A fitted model's guesses for real and hypothetical materials (not simulated directly)

When Se₃₄As₂₈Te₂₂Ga₈Si₈ glass is calculated with ML-r²SCAN+D3 (remark: a learned potential made the glass), the ΔEf is -0.12 eV per atom.

When La₂O₃-Sc₂O₃-SrO-SiO₂ glass (molar ratio 60.9:20.9:9.1:9.1) is calculated with ML-DFT-r2SCAN (remark: a learned potential made the glass), the ΔEf is -3.42 eV per atom.

When Si₀.₆₇Ti₀.₃₃O₁.₁₇N₀.₅₅ glass is calculated with ML-DFT-r2SCAN (remark: a learned potential made the glass), the ΔEf is -2.27 eV per atom.

When SiO₂-La₂O₃ glass (molar ratio 98:2) is calculated with ML-DFT-r2SCAN (remark: a learned potential made the glass), the ΔEf is -2.95 eV per atom.

We ran ML-DFT-r2SCAN on MgO-Al₂O₃-TiO₂ glass (molar ratio 76.1:13.6:10.2) (remark: a learned potential made the glass) and found that its ΔEf is -2.92 eV per atom.

When Si₀.₉Y₀.₁O₁.₇₅N₀.₁₃ glass is calculated with ML-DFT-r2SCAN (remark: a learned potential made the glass), the ΔEf is -2.83 eV per atom.

When S₄₄Ga₃₆Sb₂₀ glass is calculated with ML-r²SCAN+D3 (remark: a learned potential made the glass), the ΔEf is -0.48 eV per atom.

We ran ML-r²SCAN+D3 on amorphous Ge25Sb17Si11Se47 (remark: a learned potential made the glass) and found that its ΔEf is -0.14 eV per atom.